Estimates, from a fitted model

# ML-estimated bandgap [eV]; ML-estimated bulk modulus B [GPa]; ML-estimated hardness [GPa]; ML-estimated formation energy [eV/atom]; ML-estimated thermal conductivity [W m⁻¹ K⁻¹]
ZnAlNbO4 1.9 153 11.3 -2.72 2.37
ErOBr$_{0.76}$I$_{0.24}$ 4.9 43.5 3.01 -3.21 2.75
V2BBrO9 2.5 28.7 4.23 -1.70 2.05
As1 P1 Rh1 1.0 167 11.5 -0.60 18.8
Al$_{0.94}$Mn$_{0.06}$N 5.0 207 17.9 -1.60 31.8
Yb$_{0.96}$Mg$_{2}$Bi$_{2}$Rh$_{0.04}$ 0.23 38.5 2.16 -0.61 2.53
Cs$_{0.7}$Rb$_{0.3}$V$_{3}$O$_{8}$ 2.1 54 4.30 -2.42 1.58
K9 S24 Yb13 2.6 50 2.24 -2.04 2.28
Cs$_{0.6}$Rb$_{1.4}$PtF$_{6}$ 3.1 24.1 1.56 -2.35 0.90
Cl6 Ge1 Rb2 4.0 13.2 0.93 -1.66 0.91
As2 Cl3 La5 O9 4.3 77 3.74 -3.05 2.18
Y3ScSi5SeN10 3.7 160 14.2 -1.64 6.0
Ba2SmTlTe5 1.0 29.3 1.61 -1.41 0.50
AlSb$_{0.3}$P$_{0.7}$ 1.9 79 6.1 -0.60 17.7
Eu$_{0.9}$Ba$_{0.1}$S 1.8 58 2.56 -2.45 2.11
Cd2 Cu1 S4 Sm1 1.9 66 2.15 -1.15 1.18
Zn$_{0.97}$Ga$_{0.05}$P$_{0.03}$Se$_{0.95}$ 2.5 63 1.92 -0.82 5.9
Ga$_{0.05}$Sc$_{0.95}$H$_{6}$N$_{2}$F$_{3}$ [P$\bar{1}$] 6.2 26.9 1.27 -1.54 2.23
Ba1 Mg1 O5 Y2 [Immm] 5.2 123 8.7 -3.53 2.39
ZnO0.9S0.1 2.9 129 4.05 -1.73 11.2
Ga2 Pb1 S6 Sn1 2.1 32.9 2.16 -0.70 0.94
Ge2 O3 Sb2 Te2 1.1 44.2 2.01 -0.88 1.24
BaTi0.78Fe0.22O3 2.4 143 7.6 -3.21 2.13
Cd3 Na8 P6 Si1 1.6 36.0 2.99 -0.50 1.30